These calculated values have been blurred a little, so none is exact.

Approximate HSE06+SOC predicts the segregation energy E_seg from the bulk for the in-film As-on-Si substitution with 2 Ti and 2 Si neighbours at the a-Ti0.50Si0.50-on-Si contact (site 1, wide sample 9) to be about -1.1 eV.
According to approximate r2SCAN, the work of separation with slabs frozen at the interface geometry for crystalline MoZr on amorphous Al2O3 with 4.5 O/nm² between them (remark: a learned potential made the glass) equals about 2.57 J/m2.
Within approximate r2SCAN with HSE06 band edges, the barrier height Φ_Bn for Au3Cu on a Si(111) substrate (remark: this method failed its lab check) comes to 0.83 eV.
In the case of the N self-interstitial adjacent to a Mn atom occupying a Ga lattice site (N_i–Mn_Ga) in wurtzite gallium mononitride (P63mc, no. 186), the acceptor level (0/1-) below E_c from approximate HSE06 is 0.8 eV.
We report the approximate HSE06 pairing energy (energy released on pairing) for (Cd_Ga-Si_Ga)[1+] formed from Cd_Ga[0] + Si_Ga[1+] for a Si atom occupying a Ga lattice site adjacent to a Cd atom occupying a Ga lattice site (Si_Ga–Cd_Ga) in wurtzite gallium mononitride as 0.45 eV.
Entry for the S vacancy adjacent to a Na atom occupying a Zn lattice site (V_S–Na_Zn) in zinc-blende ZnS (F-43m, no. 216): approximate r2SCAN transition level (1+/1-) above E_v = about 1.87 eV.
The approximate HSE06 value of the donor level (1+/0) above E_v for a Hf atom occupying an Al lattice site adjacent to a Cl atom occupying an O lattice site (Hf_Al–Cl_O) in sapphire (aluminum(III) oxide) (remark: Cl_O–Hf_Al(0) has rearranged away from the named sites; the host may rearrange around Cl_O–Hf_Al(0)) is about 6.42 eV.
